Output of a DFT surrogate (not first-principles results)

We ran ML-r²SCAN with HSE06 band edges on YNi on 6H-SiC(000-1) (remark: this method failed a lab check) and found that its E$_{c}$ − E$_{F}$ at the interface is 1.53 eV.
When the Nb$_{3}$Au$_{2}$–CdS(0001) interface is calculated with ML-r²SCAN with HSE06 band edges (remark: this method failed a lab check), the E$_{c}$ − E$_{F}$ at the interface is -0.13 eV.
We ran ML-r²SCAN with HSE06 band edges on the CrP$_{2}$–SiGe(001) interface (remark: this method failed a lab check) and found that its E$_{c}$ − E$_{F}$ at the interface is 0.69 eV.
We ran ML-r²SCAN with HSE06 band edges on the TaPt$_{3}$–β-Ga$_{2}$O$_{3}$(100) interface (remark: this method failed a lab check) and found that its E$_{c}$ − E$_{F}$ at the interface is 0.77 eV.
When the Nb$_{3}$Ga–Ge(001) interface is calculated with ML-r²SCAN with HSE06 band edges (remark: this method failed a lab check), the E$_{c}$ − E$_{F}$ at the interface is 0.49 eV.
When Zr3Cu4Si2 on Ge(001) is calculated with ML-r²SCAN with HSE06 band edges (remark: this method failed a lab check), the E$_{c}$ − E$_{F}$ at the interface is 0.46 eV.
We ran ML-r²SCAN with HSE06 band edges on the TaIr$_{3}$–InGaP$_{2}$(001) interface (remark: this method failed a lab check) and found that its E$_{c}$ − E$_{F}$ at the interface is 0.74 eV.
When the WIr$_{3}$–AlGaN$_{2}$(10$\bar{1}$0) interface is calculated with ML-r²SCAN with HSE06 band edges (remark: this method failed a lab check), the E$_{c}$ − E$_{F}$ at the interface is 2.11 eV.